Surrogate-model predictions

[surrogate HSE06] diamond cubic Si, phosphorus on the silicon site beside gallium replacing a silicon atom: complex binding energy with E_F at mid-gap = 0.78 eV
[surrogate HSE06] α-quartz SiO2, Cu on the Si sublattice in the first coordination shell of an interstitial O atom: binding energy (positive if they attract) (Cu_Si(-3) + O_i(-2) → Cu_Si–O_i(-5)) = -2.74 eV
[ML-predicted HSE06] alpha-Al2O3 (space group R-3c), Si on Al's site next to Sn on Al's site: pair binding energy for a Fermi level at the valence band's top = -0.4 eV
[ML-predicted HSE06] monoclinic HfO2, Te substituting for O beside Na at a Hf site: binding energy (positive if they attract) (Fermi level at mid-gap) = 1.36 eV
[ML-HSE06] rutile TiO2, Sr occupying one Ti site and Sr at a site normally held by Ti on neighbouring sites: binding energy when E_F lies at the host's own trapped hole's level = 0.75 eV
[ML-predicted HSE06] β-Ga2O3, H atom at an interstitial site beside As in place of one O atom: binding energy (positive if they attract) (Fermi level at the conduction band's bottom) = 0.85 eV
[surrogate HSE06] diamond, complex of B in place of one C atom and interstitial Cu: fixed-charge binding energy (q = 0) = 1.64 eV
[ML-estimated HSE06] 2H-AlN, K_i interstitial beside a chlorine atom at an interstitial site: Fermi-level-dependent binding energy at mid-gap = 0.13 eV
[ML-estimated HSE06] crystalline InGaZnO4, with Ga and Zn ordered in rows, W on the In sublattice and one W atom in place of a host Ga atom on neighbouring sites: energy lowering upon pairing, W_Ga(+3) + W_In(+3) → W_Ga–W_In(+6) = -1.97 eV
[ML-predicted HSE06] hexagonal La2O3, As_La-C_O pair: binding energy (attraction positive) for As_La(0) + C_O(0) → As_La–C_O(0) = 2.61 eV
[ML-predicted HSE06] wurtzite GaN, complex of an iron atom at an interstitial site and an extra, interstitial gallium atom: fixed-charge binding energy (q = +3) = 0.02 eV
[ML-HSE06] quartz-type GeO2, Ag on Ge's site next to interstitial Cl: binding energy for Ag_Ge(-3) + Cl_i(-1) → Ag_Ge–Cl_i(-4) = -0.4 eV